{"compound": "Y5P", "space_group": "P63/mmc", "method": "ML-r2SCAN", "E_coh [eV per atom]": 4.46}
{"compound": "Cs2MoI2Br4", "space_group": "C2/m, No. 12", "method": "ML-r2SCAN+U+rVV10 shifted to the HSE06 gap", "estimated blueshift of the absorption onset from the bandgap [eV]": 0.234}